Calculated results with some random noise added

formula, case, functional, binding energy (positive if they attract) (H_i(-1) + H_i(-1) → H_i–H_i(-2)) [eV]
h-boron nitride, H–H defect pair (H_i–H_i), approximate HSE06, -0.4